Machine-learning estimates, not calculations

Compound  Space group  System  Theory  Result
wurtzite GaN  P63mc  silver in place of one gallium atom paired with interstitial fluorine  surrogate HSE06  Fermi-level-dependent binding energy at the valence band's top 0.53 eV
diamond cubic Si  -  Ag on Si's site next to interstitial Cr  ML-estimated HSE06  binding energy of the pair in charge state 0 1.41 eV
monoclinic HfO2  P21/c  C_Hf-Li_i complex  ML-HSE06  binding energy (positive if they attract) (C_Hf(+2) + Li_i(+1) → C_Hf–Li_i(+3)) 0.8 eV
3C-SiC  -  C on Si's site next to interstitial Fe  estimated HSE06  binding energy (positive if they attract) (C_Si(0) + Fe_i(+1) → C_Si–Fe_i(+1)) 1.28 eV
α-quartz SiO2  -  nearest-neighbour pair of Ga substituting for Si and Zn occupying one Si site  ML-estimated HSE06  stabilization energy of the pair in Ga_Si(-1) + Zn_Si(0) → Ga_Si–Zn_Si(-1) 0.87 eV
α-Al2O3  R-3c  B_Al-Li_Al complex  surrogate HSE06  pair binding energy at total charge +2 0.76 eV
monoclinic ZrO2  P21/c  vacancy on the Zr sublattice paired with the Li_i defect at nearest-neighbour distance  estimated HSE06  binding energy (positive if they attract) (between neutral defects) 5.22 eV
monoclinic Ga2O3  -  Mo_Ga-O_Ga pair  ML-estimated HSE06  binding energy evaluated at the host's own trapped hole's level -1.14 eV
ZB GaAs  -  interstitial Cl atom as a nearest neighbour of a single La atom replacing Ga  estimated HSE06  defect-pair binding energy for La_Ga(0) + Cl_i(-1) → La_Ga–Cl_i(-1) 0.37 eV
bixbyite In2O3  -  scandium substituting for indium beside niobium on the indium site  estimated HSE06  equilibrium binding energy at the conduction band's bottom 0.15 eV
h-BN  P63/mmc  C_N-Ca_B complex  surrogate HSE06  binding energy of the complex formed via C_N(0) + Ca_B(+1) → C_N–Ca_B(+1) 1.39 eV
InGaZnO4  P2/m  nearest-neighbour pair of a single Co interstitial and a single Ta atom replacing Ga, an ordered alloy  surrogate HSE06  charge-neutral pair binding energy -0.46 eV